Machine-learning estimates for known or invented materials (not simulated directly)

With ML-r2SCAN with HSE06 band edges, we obtain for the sulfur vacancy in Sr3OS2 (C2/c) (growth conditions giving the lowest defect formation energy) (remark: further charges may be stable) a formation energy (charge +1, Fermi level at VBM) of -2.13 eV.

Calculations on a strontium substitutional on manganese in ScMnLa2S6 (P21/c) (growth conditions giving the lowest defect formation energy) with ML-r2SCAN+rVV10 with HSE06 band edges (remark: further charges may be stable) yield a formation energy (charge +1, Fermi level at VBM) of 2.10 eV.

Calculations on an indium substitutional on zinc in SnZnCuAgTe4 (I-4) (growth conditions giving the lowest defect formation energy) with ML-r2SCAN+rVV10 with HSE06 band edges (remark: further charges may be stable) yield a formation energy (charge +1, Fermi level at VBM) of 0.14 eV.

With ML-r2SCAN with HSE06 band edges, we obtain for the antimony vacancy in PtSi3Sb2 (P1) (growth conditions giving the lowest defect formation energy) (remark: further charges may be stable) a formation energy (charge +1, Fermi level at VBM) of 2.66 eV.

With ML-r2SCAN with HSE06 band edges, we obtain for an aluminum substitutional on germanium in BaGeF6 (R-3m) (growth conditions giving the lowest defect formation energy) (remark: further charges may be stable) a formation energy (charge +1, Fermi level at VBM) of 0.54 eV.

Calculations on hydrogen in an interstitial position in Mg2Si2As3P (C2) (growth conditions giving the lowest defect formation energy) with ML-r2SCAN with HSE06 band edges (remark: further charges may be stable) yield a formation energy (charge +1, Fermi level at VBM) of 0.60 eV.

With ML-r2SCAN with HSE06 band edges, we obtain for the indium vacancy in Ag8In8Te4Se9S3 (C2) (growth conditions giving the lowest defect formation energy) (remark: further charges may be stable) a formation energy (charge +1, Fermi level at VBM) of 1.77 eV.

With ML-r2SCAN+rVV10 with HSE06 band edges, we obtain for an oxygen substitutional on antimony in SnCdSbP (Cc) (growth conditions giving the lowest defect formation energy) (remark: further charges may be stable) a formation energy (charge +1, Fermi level at VBM) of 2.02 eV.

Calculations on a polonium substitutional on magnesium in Zn2Mg2Te3Se (C2) (growth conditions giving the lowest defect formation energy) with ML-r2SCAN+rVV10 with HSE06 band edges (remark: further charges may be stable) yield a formation energy (charge +1, Fermi level at VBM) of 0.89 eV.

Calculations on antisite rubidium on the silver sublattice in RbAgN2O6 (P21/c) (growth conditions giving the lowest defect formation energy) with ML-r2SCAN with HSE06 band edges (remark: further charges may be stable) yield a formation energy (charge +1, Fermi level at VBM) of -0.16 eV.

With ML-r2SCAN with HSE06 band edges, we obtain for a tungsten substitutional on tantalum in Ta3Li4AsO12 (R3) (growth conditions giving the lowest defect formation energy) (remark: further charges may be stable) a formation energy (charge +1, Fermi level at VBM) of -2.89 eV.

With ML-r2SCAN with HSE06 band edges, we obtain for O on Ag's site in AgCuIn2S4 (I-42m) (in the growth that favours it most) (remark: further charges may be stable) a formation energy (charge +1, Fermi level at VBM) of 1.49 eV.

Calculations on S on P's site in Sr3P4 (Fdd2) (in the growth that favours it most) with ML-r2SCAN+rVV10 with HSE06 band edges (remark: further charges may be stable) yield a formation energy (charge +1, Fermi level at VBM) of 0.64 eV.

With ML-r2SCAN+rVV10 with HSE06 band edges, we obtain for hydrogen in an interstitial position in ReI3 (P21/m) (growth conditions giving the lowest defect formation energy) (remark: further charges may be stable) a formation energy (charge +1, Fermi level at VBM) of 0.94 eV.

Calculations on Cr on Ga's site in GaAl4P5 (Imm2) (in the growth that favours it most) with ML-r2SCAN with HSE06 band edges (remark: further charges may be stable) yield a formation energy (charge +1, Fermi level at VBM) of 0.79 eV.

With ML-r2SCAN with HSE06 band edges, we obtain for Mg on Sc's site in Sr3Sc4O9 (R-3m) (in the growth that favours it most) (remark: further charges may be stable) a formation energy (charge +1, Fermi level at VBM) of 0.99 eV.

With ML-r2SCAN with HSE06 band edges, we obtain for the tungsten vacancy in WBa3N4 (Pmn21) (growth conditions giving the lowest defect formation energy) (remark: further charges may be stable) a formation energy (charge +1, Fermi level at VBM) of 2.72 eV.

With ML-r2SCAN with HSE06 band edges, we obtain for a tin substitutional on indium in InZn3AgS5 (P1) (growth conditions giving the lowest defect formation energy) (remark: further charges may be stable) a formation energy (charge +1, Fermi level at VBM) of -0.85 eV.

Calculations on interstitial H in Ca2GeSiN4 (I-4) (in the growth that favours it most) with ML-r2SCAN with HSE06 band edges (remark: further charges may be stable) yield a formation energy (charge +1, Fermi level at VBM) of -0.87 eV.

With ML-r2SCAN with HSE06 band edges, we obtain for an ytterbium substitutional on calcium in Ga2Ca3N4 (C2/c) (growth conditions giving the lowest defect formation energy) (remark: further charges may be stable) a formation energy (charge +1, Fermi level at VBM) of -0.66 eV.

With ML-r2SCAN+rVV10 with HSE06 band edges, we obtain for interstitial H in Mg2ZnTe3 (Cc) (in the growth that favours it most) (remark: further charges may be stable) a formation energy (charge +1, Fermi level at VBM) of 0.86 eV.

Calculations on a carbon substitutional on tellurium in Sm3BiTe4AtAu3 (P21/c) (growth conditions giving the lowest defect formation energy) with ML-r2SCAN+rVV10 with HSE06 band edges (remark: further charges may be stable) yield a formation energy (charge +1, Fermi level at VBM) of 4.70 eV.

With ML-r2SCAN+rVV10 with HSE06 band edges, we obtain for a thallium substitutional on bismuth in Bi2K3Br9 (P-3m1) (growth conditions giving the lowest defect formation energy) (remark: further charges may be stable) a formation energy (charge +1, Fermi level at VBM) of -0.02 eV.

Calculations on Ti vacancy in PbTiSe3 (I4/m) (in the growth that favours it most) with ML-r2SCAN with HSE06 band edges (remark: further charges may be stable) yield a formation energy (charge +1, Fermi level at VBM) of 1.44 eV.

Calculations on the iron vacancy in Bi2PdFeHf2 (I-42d) (growth conditions giving the lowest defect formation energy) with ML-r2SCAN with HSE06 band edges (remark: further charges may be stable) yield a formation energy (charge +1, Fermi level at VBM) of 1.16 eV.

Calculations on an oxygen self-interstitial in AuPO4 (I41/amd) (growth conditions giving the lowest defect formation energy) with ML-r2SCAN with HSE06 band edges (remark: further charges may be stable) yield a formation energy (charge +1, Fermi level at VBM) of 2.08 eV.

Calculations on a barium substitutional on potassium in Sn2K2Se3 (P213) (growth conditions giving the lowest defect formation energy) with ML-r2SCAN with HSE06 band edges (remark: further charges may be stable) yield a formation energy (charge +1, Fermi level at VBM) of -0.71 eV.

With ML-r2SCAN+rVV10 with HSE06 band edges, we obtain for hydrogen in an interstitial position in Ge2TeSe (R3m) (growth conditions giving the lowest defect formation energy) (remark: further charges may be stable) a formation energy (charge +1, Fermi level at VBM) of 1.46 eV.

Calculations on a fluorine substitutional on oxygen in Ca4LaO10B3 (Cm) (growth conditions giving the lowest defect formation energy) with ML-r2SCAN with HSE06 band edges (remark: further charges may be stable) yield a formation energy (charge +1, Fermi level at VBM) of -3.21 eV.

With ML-r2SCAN with HSE06 band edges, we obtain for the antimony vacancy in IrSbSe (P213) (growth conditions giving the lowest defect formation energy) (remark: further charges may be stable) a formation energy (charge +1, Fermi level at VBM) of 2.90 eV.

Calculations on antisite magnesium on the silver sublattice in AgGaMg2Te3S (Pnma) (growth conditions giving the lowest defect formation energy) with ML-r2SCAN+rVV10 with HSE06 band edges (remark: further charges may be stable) yield a formation energy (charge +1, Fermi level at VBM) of -0.32 eV.

Calculations on a nitrogen substitutional on oxygen in Ta2O5 (Cm) (growth conditions giving the lowest defect formation energy) with ML-r2SCAN with HSE06 band edges (remark: further charges may be stable) yield a formation energy (charge +1, Fermi level at VBM) of 1.40 eV.